Machine-learning estimates for possibly hypothetical materials.

With an ML model of a dielectric-dependent hybrid with spin–orbit coupling, we obtain for the β-Al0.75In0.25GaO3/β-Al1.25Ga0.75O3 heterojunction (substrate: β-Ga2O3(−201)) (remark: this method failed a lab check) a VBO (β-Al0.75In0.25GaO3 relative to β-Al1.25Ga0.75O3) of 0.34 eV.